Estimated by a model fitted to DFT

{"formula": "Pt2Ge3(100) (Pnma) with a TaN(10-10) (P-62m) overlayer", "xc": "ML-predicted r2SCAN+rVV10", "work per unit area to separate the interface into two free surfaces [J/m2]": 3.2}
{"formula": "K3Bi(10-10) (P63/mmc) with a NbBO4(100) (I41/amd) overlayer", "xc": "ML-predicted r2SCAN+rVV10", "work per unit area to separate the interface into two free surfaces [J/m2]": 0.7}
{"formula": "Fe(110)/Ti5Si3(10−10) stack", "xc": "ML-predicted r2SCAN+rVV10", "remark": "this method has passed no lab check, and failed one on pairs that react", "reversible work per unit area to separate the interface into two free surfaces [J/m2]": 4.5}
{"formula": "CdS(10-10) (P63mc) with a RuAl(100) (Pm-3m) overlayer", "xc": "ML-predicted r2SCAN+rVV10", "remark": "this method failed a lab check: work of separation", "work per unit area to separate the interface into two free surfaces [J/m2]": 2.3}